Surrogate-model predictions

1. Fm-3m Al(100) on Pnma Nb2C(011): ML-predicted r2SCAN+rVV10 work of separation 3.09 J/m²
2. KNiF3(100) on a Mg2Sn(111) substrate: ML-predicted r2SCAN+rVV10 work of separation 0.95 J/m²
3. CuAu(101) on a CuMnAs(100) substrate: ML-predicted r2SCAN+rVV10 work of separation 2.28 J/m²
4. NbP(103) on a Si(111) substrate: ML-predicted r2SCAN+rVV10 (remark: this method failed a lab check: work of separation) work of separation 2.22 J/m²
5. TaC(100) on a Ba3As2O8(01-12) substrate: ML-predicted r2SCAN+rVV10 (remark: this method failed a lab check: work of separation) work of separation 0.9 J/m²
6. PtGe2(010) on a TaRu(101) substrate: ML-predicted r2SCAN+rVV10 work of separation 3.23 J/m²
7. R-3c LaCuO3(11-20) on P4/mmm FePt(100): ML-predicted r2SCAN+rVV10 work of separation 3.52 J/m²
8. Hf(0001) on a RuB2(100) substrate: ML-predicted r2SCAN+rVV10 work of separation 4.9 J/m²
9. DyH2(111) on an Ag(100) substrate: ML-predicted r2SCAN+rVV10 work of separation 1.71 J/m²
10. Pd2B(010) on a CoGe2(201) substrate: ML-predicted r2SCAN+rVV10 work of separation 2.4 J/m²
11. ScAl3(100) on a PdTe(10-10) substrate: ML-predicted r2SCAN+rVV10 work of separation 1.97 J/m²
12. SnO2(100) on an Ag2SO4(011) substrate: ML-predicted r2SCAN+rVV10 work of separation 0.83 J/m²
13. Fm-3m ZrB12(100) on Pna21 MgSiN2(010): ML-predicted r2SCAN+rVV10 (remark: this method failed a lab check: work of separation) work of separation 3.42 J/m²
14. FeNi3(111) on a BaAg5(0001) substrate: ML-predicted r2SCAN+rVV10 work of separation 2.52 J/m²
15. WS2(0001) on a Mg3Sb2(0001) substrate: ML-predicted r2SCAN+rVV10 work of separation 0.48 J/m²
16. Zr(0001) on a ScAl3(111) substrate: ML-predicted r2SCAN+rVV10 work of separation 3.15 J/m²